Neural-network predictions (not calculations):

Zn3Zr on amorphous HfO2 with 4.5 O/nm² between them; ML-r²SCAN (remark: a learned potential made the glass; this method failed a lab check); effective work function: 4.04 eV
ordered Mg0.5Cd0.4375Zn0.0625O (P-1); ML-r²SCAN; high-frequency relative permittivity: 4.13
RbTaN2(1 1 0) (I-42d); ML-r²SCAN; VBM depth below vacuum: 3.41 eV
MnNiSi2 (P4/mmm), (100) surface; ML-r²SCAN; WF: 4.61 eV
Mg(OH)2 (P21/c); ML-DD-RSH-CAM; estimated band gap Eg: 9.21 eV
TlLi3Se2 (C2/m); ML-r²SCAN; estimated band gap Eg: 2.27 eV
Fm-3m Ca(100) on I41/a CaMoO4(001); ML-r2SCAN+rVV10 with HSE06 band edges (remark: this method failed a lab check); Ec − EF at the interface: 0.31 eV
CaTiO3 (R-3), neutral vacant oxygen site (Va_O), O-rich conditions; ML-r2SCAN+U; ΔEf: 6.39 eV